- β-Al0.75In0.5Ga0.75O3/β-(In0.25Ga0.75)2O3 interface, (−201) orientation, at the in-plane lattice constant of β-Al0.75Ga1.25O3: an ML model of a dielectric-dependent hybrid + SOC (remark: this method failed a lab check) VBO (first layer relative to the second layer) -0.03 eV
- Ba0.5Sr0.5HfO3/LaYO3 interface, (001) orientation, at the in-plane lattice constant of LaScO3: an ML model of a dielectric-dependent hybrid + SOC (remark: this method failed a lab check) VBO (first layer relative to the second layer) -0.42 eV
- NaSbO3/CaTiO3 interface, (001) orientation, at the in-plane lattice constant of LaAlO3: an ML model of a dielectric-dependent hybrid + SOC (remark: this method failed a lab check) VBO (first layer relative to the second layer) -1.07 eV
- K0.5Ag0.5Nb0.5Sb0.5O3/Sr0.5Pb0.5Zr0.75Hf0.25O3 interface, (001) orientation, at the in-plane lattice constant of Ba0.5Pb0.5Hf0.75Sn0.25O3: an ML model of a dielectric-dependent hybrid + SOC (remark: this method failed a lab check) VBO (first layer relative to the second layer) -0.69 eV
- β-AlIn0.25Ga0.75O3/β-Al1.25In0.25Ga0.5O3 interface, (−201) orientation, at the in-plane lattice constant of β-Ga2O3: an ML model of a dielectric-dependent hybrid + SOC (remark: this method failed a lab check) VBO (first layer relative to the second layer) 0.07 eV
- β-(Al0.25Ga0.75)2O3/β-(Al0.625Ga0.375)2O3 interface, (−201) orientation, at the in-plane lattice constant of β-Al1.25In0.5Ga0.25O3: an ML model of a dielectric-dependent hybrid + SOC (remark: this method failed a lab check) VBO (first layer relative to the second layer) 0.25 eV
- BaTiO3/LaInO3 interface, (001) orientation, at the in-plane lattice constant of KNb0.75Sb0.25O3: an ML model of a dielectric-dependent hybrid + SOC (remark: this method failed a lab check) VBO (first layer relative to the second layer) 0.13 eV
- Ca0.5Pb0.5HfO3/Sr0.5Pb0.5HfO3 interface, (001) orientation, at the in-plane lattice constant of SrSnO3: an ML model of a dielectric-dependent hybrid + SOC (remark: this method failed a lab check) VBO (first layer relative to the second layer) 0.22 eV
- β-Al1.25In0.25Ga0.5O3/β-(Al0.75Ga0.25)2O3 interface, (001) orientation, at the in-plane lattice constant of β-Al1.5In0.5O3: an ML model of a dielectric-dependent hybrid + SOC (remark: this method failed a lab check) VBO (first layer relative to the second layer) 0.08 eV
- Ba0.5Sr0.5TiO3/YScO3 on Ba0.5Pb0.5TiO3(001): an ML model of a dielectric-dependent hybrid + SOC (remark: this method failed a lab check) VBO (first layer relative to the second layer) 0.31 eV
- CaZrO3/La0.5Y0.5ScO3 interface, (001) orientation, at the in-plane lattice constant of Ba0.5Ca0.5Hf0.25Sn0.75O3: an ML model of a dielectric-dependent hybrid + SOC (remark: this method failed a lab check) VBO (first layer relative to the second layer) -0.55 eV
- NaTaO3/SrSnO3 interface, (001) orientation, at the in-plane lattice constant of SrTiO3: an ML model of a dielectric-dependent hybrid + SOC (remark: this method failed a lab check) VBO (first layer relative to the second layer) 0.34 eV
- La0.5Y0.5Al0.5In0.5O3/SrSnO3 interface, (001) orientation, at the in-plane lattice constant of Ba0.5Ca0.5Hf0.5Ti0.5O3: an ML model of a dielectric-dependent hybrid + SOC (remark: this method failed a lab check) VBO (first layer relative to the second layer) 0.59 eV
- β-Al0.75In0.25GaO3/β-(Al0.75In0.25)2O3 interface, (001) orientation, at the in-plane lattice constant of β-AlGaO3: an ML model of a dielectric-dependent hybrid + SOC (remark: this method failed a lab check) VBO (first layer relative to the second layer) 0.19 eV
- BaZr0.25Hf0.75O3/KNbO3 interface, (001) orientation, at the in-plane lattice constant of PrScO3: an ML model of a dielectric-dependent hybrid + SOC (remark: this method failed a lab check) VBO (first layer relative to the second layer) -0.45 eV
- CaSnO3/NaTaO3 interface, (001) orientation, at the in-plane lattice constant of Sr0.5Pb0.5SnO3: an ML model of a dielectric-dependent hybrid + SOC (remark: this method failed a lab check) VBO (first layer relative to the second layer) -0.61 eV
- Ba0.5Ca0.5SnO3/SrZr0.75Ti0.25O3 interface, (001) orientation, at the in-plane lattice constant of GdScO3: an ML model of a dielectric-dependent hybrid + SOC (remark: this method failed a lab check) VBO (first layer relative to the second layer) -0.44 eV
- β-Al0.5In0.5GaO3/β-Ga2O3 on β-Ga2O3(−201): an ML model of a dielectric-dependent hybrid + SOC (remark: this method failed a lab check) VBO (first layer relative to the second layer) 0.40 eV
- KNbO3/PbTiO3 interface, (001) orientation, at the in-plane lattice constant of PbSnO3: an ML model of a dielectric-dependent hybrid + SOC (remark: this method failed a lab check) VBO (first layer relative to the second layer) -0.75 eV
- β-Ga2O3/β-InGaO3 interface, (001) orientation, at the in-plane lattice constant of β-In0.25Ga1.75O3: an ML model of a dielectric-dependent hybrid + SOC (remark: this method failed a lab check) VBO (first layer relative to the second layer) -0.23 eV
- LaScO3/Sr0.5Pb0.5Sn0.75Ge0.25O3 on SrTiO3(001): an ML model of a dielectric-dependent hybrid + SOC (remark: this method failed a lab check) VBO (first layer relative to the second layer) -0.45 eV
- PbHf0.75Ti0.25O3/PbZrO3 interface, (001) orientation, at the in-plane lattice constant of Sr0.5Ca0.5SnO3: an ML model of a dielectric-dependent hybrid + SOC (remark: this method failed a lab check) VBO (first layer relative to the second layer) 0.05 eV
- BiLuO3/AgNbO3 on SrTiO3(001): an ML model of a dielectric-dependent hybrid + SOC (remark: this method failed a lab check) VBO (first layer relative to the second layer) 0.34 eV
- CaGeO3/YAlO3 interface, (001) orientation, at the in-plane lattice constant of LaAl0.75Sc0.25O3: an ML model of a dielectric-dependent hybrid + SOC (remark: this method failed a lab check) VBO (first layer relative to the second layer) -0.05 eV
- PbSnO3/Ca0.5Pb0.5HfO3 interface, (001) orientation, at the in-plane lattice constant of AgNbO3: an ML model of a dielectric-dependent hybrid + SOC (remark: this method failed a lab check) VBO (first layer relative to the second layer) -0.62 eV
- Ba0.5Pb0.5ZrO3/Ba0.5Sr0.5ZrO3 interface, (001) orientation, at the in-plane lattice constant of PrScO3: an ML model of a dielectric-dependent hybrid + SOC (remark: this method failed a lab check) VBO (first layer relative to the second layer) 1.05 eV
- SrSnO3/SrHf0.5Sn0.5O3 interface, (001) orientation, at the in-plane lattice constant of La0.5Bi0.5Al0.5Sc0.5O3: an ML model of a dielectric-dependent hybrid + SOC (remark: this method failed a lab check) VBO (first layer relative to the second layer) -0.03 eV
- NaSbO3/Ca0.5Pb0.5Hf0.25Ge0.75O3 interface, (001) orientation, at the in-plane lattice constant of SrTiO3: an ML model of a dielectric-dependent hybrid + SOC (remark: this method failed a lab check) VBO (first layer relative to the second layer) -1.85 eV
- β-(In0.125Ga0.875)2O3/β-AlGaO3 interface, (010) orientation, at the in-plane lattice constant of β-Al1.5Ga0.5O3: an ML model of a dielectric-dependent hybrid + SOC (remark: this method failed a lab check) VBO (first layer relative to the second layer) 0.05 eV
- β-(Al0.625Ga0.375)2O3/β-Al0.25In0.25Ga1.5O3 interface, (−201) orientation, at the in-plane lattice constant of β-Ga2O3: an ML model of a dielectric-dependent hybrid + SOC (remark: this method failed a lab check) VBO (first layer relative to the second layer) -0.39 eV
- Ca0.5Pb0.5HfO3/Ba0.5Ca0.5ZrO3 interface, (001) orientation, at the in-plane lattice constant of Ba0.5Ca0.5ZrO3: an ML model of a dielectric-dependent hybrid + SOC (remark: this method failed a lab check) VBO (first layer relative to the second layer) 1.36 eV
- β-(Al0.625Ga0.375)2O3/β-(Al0.375Ga0.625)2O3 interface, (001) orientation, at the in-plane lattice constant of β-AlIn0.25Ga0.75O3: an ML model of a dielectric-dependent hybrid + SOC (remark: this method failed a lab check) VBO (first layer relative to the second layer) -0.14 eV